Q: What does ML-HSE06+SOC give for the GaAs/ZnS0.25Se0.5625Te0.1875 heterojunction on a (001) GaAs substrate (remark: this method failed a lab check)?
A: The band offset VBM(GaAs) − VBM(ZnS0.25Se0.5625Te0.1875) is 0.64 eV.

Task: estimate the ML-HSE06+SOC result for the Al0.875Ga0.125As0.875Sb0.125/In0.125Al0.625Ga0.25P heterojunction on a (001) GaAs0.8125Sb0.1875 substrate (remark: this method failed a lab check).
Answer: band offset VBM(Al0.875Ga0.125As0.875Sb0.125) − VBM(In0.125Al0.625Ga0.25P) 0.34 eV

Q: What does ML-HSE06+SOC give for the In0.3125Al0.625Ga0.0625As/In0.5Al0.5As0.9375Sb0.0625 heterojunction on a (001) GaAs substrate (remark: this method failed a lab check)?
A: The band offset VBM(In0.3125Al0.625Ga0.0625As) − VBM(In0.5Al0.5As0.9375Sb0.0625) is -0.24 eV.

Task: estimate the ML-HSE06+SOC result for Hg0.0625Zn0.9375Se0.5Te0.5/Al0.3125Ga0.6875Sb on InP(001) (remark: this method failed a lab check).
Answer: band offset VBM(Hg0.0625Zn0.9375Se0.5Te0.5) − VBM(Al0.3125Ga0.6875Sb) -1.08 eV

Task: estimate the ML-HSE06+SOC result for the In0.0625Ga0.9375P/In0.125Al0.8125Ga0.0625P heterojunction on a (001) In0.625Al0.375As substrate (remark: this method failed a lab check).
Answer: band offset VBM(In0.0625Ga0.9375P) − VBM(In0.125Al0.8125Ga0.0625P) 0.46 eV

Task: estimate the ML-HSE06+SOC result for the In0.875Al0.125As/In0.75Al0.0625Ga0.1875As0.375Sb0.625 heterojunction on a (110) InP substrate (remark: this method failed a lab check).
Answer: band offset VBM(In0.875Al0.125As) − VBM(In0.75Al0.0625Ga0.1875As0.375Sb0.625) -0.74 eV

Q: What does ML-HSE06+SOC give for the In0.8125Ga0.1875As/In0.0625Al0.9375As heterojunction on a (001) GaSb substrate (remark: this method failed a lab check)?
A: The band offset VBM(In0.8125Ga0.1875As) − VBM(In0.0625Al0.9375As) is 0.21 eV.

Task: estimate the ML-HSE06+SOC result for the In0.0625Al0.9375P/Zn0.6875Cd0.3125S heterojunction on a (001) InP substrate (remark: this method failed a lab check).
Answer: band offset VBM(In0.0625Al0.9375P) − VBM(Zn0.6875Cd0.3125S) 0.59 eV